A fitted model's guesses.

Calculations on Ag diffusion via vacancies in orthorhombic silver orthothiophosphate (Ag3PS4) [Pmn21, no. 31] (ion charge: 1, path: the easiest) with ML-r2SCAN on a learned potential's paths yield a migration barrier of 0.3 eV.
Calculations on the InGaAs (12.5% In)/SiGe (90.625% Ge) interface, coherently strained to (001)-oriented In0.125Ga0.875As with ML-HSE06 + SOC (remark: this method failed a lab check) yield an electron barrier from the first layer into the second of 0.1 eV.
Calculations on a Pt3Ge(211)/TbAs(100) junction with ML-r2SCAN+rVV10 (remark: this method failed a lab check) yield a work of separation of 2.2 J/m².
Calculations on a RhF3(01-12)/BeS(110) junction with ML-r2SCAN+rVV10 (remark: this method failed a lab check) yield a work of separation of 1.6 J/m².
Calculations on a v_Cu^0 center in orthorhombic TiCuPd2 [Cmcm, no. 63] (μ_Cu at the Cu-rich limit) with ML-DFT-r2SCAN yield a defect formation energy of 1.3 eV.
With ML-r2SCAN+rVV10, we obtain for a PaIr3(100)/CsICl2(12-32) junction (remark: this method failed a lab check) a work of separation of 1.9 J/m².
Calculations on a Pt3Sn(111)/graphite-structured C(0001) stack with ML-r2SCAN+rVV10 (remark: this method failed a lab check) yield a work of separation of 0.5 J/m².
With an ML model of a learned potential, we obtain for amorphous Ga5Si10Te85 a density of 5.3 g/cm³.